| crystal | symmetry | case | method | electron work function [eV] |
|---|---|---|---|---|
| LuTaPd2 | Fm-3m, #225 | (331) surface plane | ML-r2SCAN+rVV10 | 3.75 |
| Hf2MnPd | P4/mmm | (110) surface | ML-r2SCAN meta-GGA | 4.16 |
| Sn3As2O | Cm, #8 | (021) surface plane | ML-r2SCAN meta-GGA | 4.58 |
| CaScIr2 | Fm-3m | (331) surface | ML-r2SCAN meta-GGA | 3.23 |
| Pd2La | Fd-3m | (211) surface | ML-r2SCAN meta-GGA | 3.11 |
| La3Mg2BeSiGe2 | P1, #1 | (2-10) surface plane | ML-r2SCAN meta-GGA | 3.25 |
| ErPt2B2 | I4/mmm, #139 | (103) surface plane | ML-r2SCAN meta-GGA | 4.23 |
| ScCo6Zn6 | Immm | (100) surface | ML-r2SCAN meta-GGA | 4.39 |